# Approximate values from a learned model for known or invented materials (not simulated directly)

With ML-r2SCAN+rVV10, we obtain for Sr3Ba3AlSb4 (P63mc) (at 300 K) a heat capacity weighted anharmonic linewidth percent of frequency of 2.1. With ML-r2SCAN+U, we obtain for As1 Co1 O6 Se1 (P-31c, #163) (300 K) a heat capacity weighted anharmonic linewidth percent of frequency of 0.9. Calculations on Lu2 O5 Sn1 (P21/c, #14) (300 K) with ML-r2SCAN yield a heat capacity weighted anharmonic linewidth percent of frequency of 2.5. With ML-r2SCAN+U, we obtain for Co2 O8 Sr1 Tc2 (Pm, #6) (300 K) a heat capacity weighted anharmonic linewidth percent of frequency of 2.7. With ML-r2SCAN, we obtain for SrSiRuO6 (P312) (at 300 K) a heat capacity weighted anharmonic linewidth percent of frequency of 2.1. Calculations on Hf1 Li2 O4 Rb2 (P-1, #2) (300 K) with ML-r2SCAN yield a heat capacity weighted anharmonic linewidth percent of frequency of 4.9. Calculations on Al4 As5 In1 (Imm2, #44) (300 K) with ML-r2SCAN+rVV10 yield a heat capacity weighted anharmonic linewidth percent of frequency of 0.3. Calculations on Cu1 K2 O6 Os1 (I4/mmm, #139) (300 K) with ML-r2SCAN+U yield a heat capacity weighted anharmonic linewidth percent of frequency of 3.9. Calculations on S21 Sc16 Se3 (P-1, #2) (300 K) with ML-r2SCAN+rVV10 yield a heat capacity weighted anharmonic linewidth percent of frequency of 1.5. With ML-r2SCAN, we obtain for Ca3 O4 Sr1 (Pm-3m, #221) (300 K) a heat capacity weighted anharmonic linewidth percent of frequency of 2.6. With ML-r2SCAN+rVV10, we obtain for Ag2 Ge1 K2 S4 (Cmmm, #65) (300 K) a heat capacity weighted anharmonic linewidth percent of frequency of 7.9. Calculations on Br1 Li3 S3 Te1 (R3m, #160) (300 K) with ML-r2SCAN yield a heat capacity weighted anharmonic linewidth percent of frequency of 3.5. Calculations on As1 B1 Ba3 O3 (F222, #22) (300 K) with ML-r2SCAN+rVV10 yield a heat capacity weighted anharmonic linewidth percent of frequency of 3.7. With ML-r2SCAN, we obtain for Al1 F6 Rh1 (R-3, #148) (300 K) a heat capacity weighted anharmonic linewidth percent of frequency of 1.3. With ML-r2SCAN+U, we obtain for YScCdO4 (Fd-3m) (at 300 K) a heat capacity weighted anharmonic linewidth percent of frequency of 1.8. With ML-r2SCAN+U, we obtain for Fe1 Sc1 Se6 Te1 (P42nm, #102) (300 K) a heat capacity weighted anharmonic linewidth percent of frequency of 2.5. With ML-r2SCAN+U, we obtain for Br5 Mo1 O1 Rb2 (I4mm, #107) (300 K) a heat capacity weighted anharmonic linewidth percent of frequency of 6.5. With ML-r2SCAN, we obtain for Ca1 F6 Mg1 Zn1 (P-31c, #163) (300 K) a heat capacity weighted anharmonic linewidth percent of frequency of 2.5. Calculations on Sr2NdScO5 (P21) (at 300 K) with ML-r2SCAN yield a heat capacity weighted anharmonic linewidth percent of frequency of 5.0. Calculations on S4 Sc2 Sr1 (Fd-3m, #227) (300 K) with ML-r2SCAN+rVV10 yield a heat capacity weighted anharmonic linewidth percent of frequency of 2.2. Calculations on As2 Mn1 Ni1 O7 (C2, #5) (300 K) with ML-r2SCAN+U yield a heat capacity weighted anharmonic linewidth percent of frequency of 6.0. With ML-r2SCAN+U, we obtain for Co1 F9 K1 Mn2 (Cm, #8) (300 K) a heat capacity weighted anharmonic linewidth percent of frequency of 7.1. Calculations on Mg2CoCr3Se8 (R-3m) (at 300 K) with ML-r2SCAN yield a heat capacity weighted anharmonic linewidth percent of frequency of 0.6. Calculations on Al1 In1 Mg6 Na6 Sb8 (P-1, #2) (300 K) with ML-r2SCAN+rVV10 yield a heat capacity weighted anharmonic linewidth percent of frequency of 5.2.